ML estimates for possibly hypothetical materials:

LaNi$_8$Sn$_2$ (Immm, orthorhombic) by ML-r2SCAN meta-GGA => α$_s$ (opaque sample) 36.6 %
amorphous niobium bismuth oxide (Nb$_{0.53}$Bi$_{0.47}$O$_{2.03}$) by ML-r2SCAN+rVV10 (remark: a learned potential made the glass) => ⟨CN_cation⟩ 5.71
Ti$_2$V$_2$Al$_3$ (Cmmm, orthorhombic) by ML-r2SCAN meta-GGA => speed of sound (transverse waves) 3.90 km s⁻¹
Al2SiTe6 (C2/c) by ML-r2SCAN+rVV10 => CB1–CB2 separation 0.04 eV